1. AlAs1−xPx (x = 0.125)/AlAs1−xSbx (x = 0.4375) heterojunction, (001) orientation, at the in-plane lattice constant of ZnSe: ML-HSE06 + SOC (remark: this method failed a lab check) conduction band discontinuity ΔEc (positive if higher in AlAs0.5625Sb0.4375) 0.0 eV
2. InxGa1−xAs (x = 0.9375)/In0.125Al0.1875Ga0.6875As heterojunction, (001) orientation, at the in-plane lattice constant of AlAs0.25Sb0.75: ML-HSE06 + SOC (remark: this method failed a lab check) conduction band discontinuity ΔEc (positive if higher in In0.125Al0.1875Ga0.6875As) 0.4 eV
3. InxGa1−xAs (x = 0.25)/AlP1−xSbx (x = 0.125) heterojunction, (001) orientation, at the in-plane lattice constant of In0.25Ga0.75As: ML-HSE06 + SOC (remark: this method failed a lab check) conduction band discontinuity ΔEc (positive if higher in AlP0.875Sb0.125) 0.1 eV
4. GaAs0.8125P0.1875/In0.125Al0.875As0.6875P0.3125 on AlAs0.5P0.5(110): ML-HSE06 + SOC (remark: this method failed a lab check) conduction band discontinuity ΔEc (positive if higher in In0.125Al0.875As0.6875P0.3125) -0.3 eV
5. In0.0625Al0.4375Ga0.5As0.6875Sb0.3125/MgSe1−xTex (x = 0.25) heterojunction, (001) orientation, at the in-plane lattice constant of Zn0.25Cd0.75Se: ML-HSE06 + SOC (remark: this method failed a lab check) conduction band discontinuity ΔEc (positive if higher in MgSe0.75Te0.25) 0.3 eV
6. Al0.6875Ga0.3125Sb/Al0.9375Ga0.0625Sb on InAs(110): ML-HSE06 + SOC (remark: this method failed a lab check) conduction band discontinuity ΔEc (positive if higher in Al0.9375Ga0.0625Sb) 0.0 eV
7. InAs/InSb heterojunction, (001) orientation, at the in-plane lattice constant of GaSb: ML-HSE06 + SOC (remark: this method failed a lab check) conduction band discontinuity ΔEc (positive if higher in InSb) 0.8 eV
8. Al0.9375Ga0.0625As0.375Sb0.625/Zn0.375Cd0.25Mg0.375Se heterojunction, (001) orientation, at the in-plane lattice constant of In0.625Al0.375As: ML-HSE06 + SOC (remark: this method failed a lab check) conduction band discontinuity ΔEc (positive if higher in Zn0.375Cd0.25Mg0.375Se) -0.6 eV